Surrogate-model predictions

## Pm-3m ScAl3(110) on P21/m ZrS3(001)
surrogate r2SCAN+rVV10 results
remark: this method failed a lab check: work of separation
work of interfacial separation: 1.8 J m⁻²

## Cmcm Nb2B3(010) on Pnnm PtGe2(101)
surrogate r2SCAN+rVV10 results
work of interfacial separation: 3.6 J m⁻²